Crystal & Symmetry & Theory & Bulk modulus [GPa] \\
\hline
Rh$_{2}$InSn & Fm$\bar{3}$m & ML-r2SCAN meta-GGA & 171 \\
C$_{7}$H$_{12}$O$_{10}$SeZn & Cc & ML-r2SCAN+rVV10 & 23.8 \\
Sr$_{2}$Ga$_{2}$Se$_{5}$ & Pna2$_{1}$ & ML-r2SCAN meta-GGA & 34.9 \\
CoBSe₃ & C2/m, no. 12 & ML-r2SCAN+rVV10 & 51.0 \\